ML estimates for real and hypothetical materials.

## AgScBeTe3 in Cmcm, silver diffusion via vacancies, ion charge: 1, path: the easiest
ML-r2SCAN+rVV10 on a learned potential's paths results
activation barrier for hopping: 0.69 eV

## PtTiB in Cmcm, migration of the boron interstitial, path: the easiest
ML-r2SCAN on a learned potential's paths results
activation barrier for hopping: 1.39 eV